Machine-learning estimates, not calculations

estimated HSE06 gives a Ni interstitial beside Ga at a Zn site in zinc-blende ZnSe [F-43m] a neutral binding energy of 0.17 eV. ML-estimated HSE06 predicts that As at a site normally held by Te paired with a single Cr interstitial at nearest-neighbour distance in zinc-blende CdTe has a binding energy (positive if they attract) (between neutral defects) of 0.66 eV. ML-predicted HSE06 predicts that interstitial Li beside substitutional Ga on the N sublattice in h-BN [P63/mmc] has a binding energy for Ga_N(0) + Li_i(+1) → Ga_N–Li_i(+1) of 0.94 eV. ML-HSE06 predicts that an interstitial Li atom in the first coordination shell of one N atom in an interstitial position in monoclinic HfO2 has a charge-conserving binding energy for Li_i(+1) + N_i(-1) → Li_i–N_i(0) of 0.64 eV. surrogate r2SCAN gives the +1 state of H(C) diffusing via V(C) in SiC [P63mc] (4H) a migration energy of 2.76 eV. ML-HSE06 predicts that Sb at a Si site beside As substituting for N in beta-Si3N4 has a reaction energy gain for As_N(0) + Sb_Si(+1) → As_N–Sb_Si(+1) of 0.4 eV. ML-predicted HSE06 predicts that the nearest-neighbour pair of Fe substituting for Zn and one Mg atom in place of a host Zn atom in crystalline InGaZnO4, with Ga and Zn ordered in rows (remark: shallow levels aren't counted) has a ε(+2/+1) − E_V of 0 eV. ML-predicted HSE06 gives the Zn_In-Na_i pair in CuAu-type InGaAs2 (an ordered alloy) a neutral complex dissociation energy of 0.99 eV.